Properties predicted by machine learning for materials that may not exist.

ML-r2SCAN run on MgSc₅ (P6̄2m) finished: Fermi velocity vF (rms) = 2.17 ×10⁵ m/s
ML-r²SCAN and r²SCAN+rVV10 run on Cd₄S₃Se (R3m) finished: optical anisotropy Δn = 0.006
ML-vdW-DF-cx run on Ga₃Ge₃Te₃AsSe₂ (Cm) finished: net spin moment = 0.000 μ_B/atom
ML-r²SCAN+rVV10 and r²SCAN run on MgAlSbTe (P1̄) finished: h⁺ polaron eff. mass = 0.56 m₀